Ag₂HgThSe₄ (silver mercury thorium selenide) [Pmn2₁, No. 31], V_Ag migration, path: the easiest | ML-r2SCAN+rVV10 on a learned potential's paths | migration energy ΔE_m 0.4 eV
Sb(0001)/ZrSe₂ monolayer contact | ML-r2SCAN+rVV10 with HSE06 band edges (remark: this method failed a lab check) | n-SBH 0.2 eV